ML estimates for real and hypothetical materials (not simulated directly)

* amorphous In90Zr5Sn5 oxide: ML-r²SCAN+rVV10 (remark: a learned potential made the glass) E-modulus 111 GPa
* amorphous Co-Fe-B-Si (17 at.% Fe, 9 at.% B and 5 at.% Si, balance Co): ML-r2SCAN meta-GGA (remark: a learned potential made the glass; the modulus is about 15% above a fully relaxed glass's) E-modulus 163 GPa
* amorphous Si-Se-Ti (28 at.% Se and 28 at.% Ti, balance Si): ML-r²SCAN+rVV10 (remark: a learned potential made the glass) E-modulus 79 GPa
* amorphous lead silicon oxide (Pb0.59Si0.41O1.41): ML-r²SCAN+rVV10 (remark: a learned potential made the glass) E-modulus 39.6 GPa
* amorphous Si-Ti-O (cation ratio Si:Ti = 62:38): ML-r²SCAN+rVV10 (remark: a learned potential made the glass) E-modulus 66 GPa
* amorphous silicon boron lanthanum oxide (Si0.69B0.17La0.14O1.845): ML-r²SCAN+rVV10 (remark: a learned potential made the glass) E-modulus 56 GPa
* amorphous Al42Hf30Nb28 oxide: ML-r²SCAN+rVV10 (remark: a learned potential made the glass) E-modulus 127 GPa
* amorphous aluminum hafnium germanium oxide (Al0.54Hf0.31Ge0.15O1.73): ML-r²SCAN+rVV10 (remark: a learned potential made the glass) E-modulus 142 GPa
* amorphous La64Zr36 oxynitride with 5% N: ML-r²SCAN+rVV10 (remark: a learned potential made the glass) E-modulus 93 GPa
* amorphous Fe61Mo33Al6: ML-r2SCAN meta-GGA (remark: a learned potential made the glass; the modulus is about 15% above a fully relaxed glass's) E-modulus 151 GPa
* amorphous Al59Si33Ga8 oxide: ML-r²SCAN+rVV10 (remark: a learned potential made the glass) E-modulus 112 GPa
* amorphous Ta42Zr38Fe20 oxide: ML-r²SCAN+rVV10 (remark: a learned potential made the glass) E-modulus 107 GPa